Estimates, from a fitted model

# ML-estimated band gap [eV]; ML-estimated incompressibility [GPa]; ML-estimated highest optical mode frequency [cm^-1]; ML-estimated formation enthalpy [eV/atom]; ML-estimated thermal conductivity κ [W/(m K)]
Ca2Ag3PO6: 3.13 94 940 -2.0 1.62
AgGa0.75In0.25GeSe4: 1.93 36.6 290 -0.46 0.71
K2Mg4CdGeSe8: 2.53 31.5 340 -1.2 0.80
Ba5Al6Zn3Se16S: 3.32 36.7 440 -1.5 0.74
K0.35Cu0.15GePb1.75S4: 1.83 28.7 430 -0.57 0.58
GaSb0.72P0.28: 0.97 66 340 -0.29 8.3
Ba6Tb4P4S11O11: 3.55 58 930 -2.6 1.47
Cu0.9Rb0.1In3Te5: 0.86 29.3 190 -0.39 1.38